Values estimated by a neural network for known or invented materials (not simulated directly).

ML-r2SCAN run on ScGaO3 (space group P63cm) finished: me* = 0.46 m_0
ML-r2SCAN run on monoclinic Cs₃BaAlW₂O₁₀ (space group C2/c) finished: me* = 4.2 m_0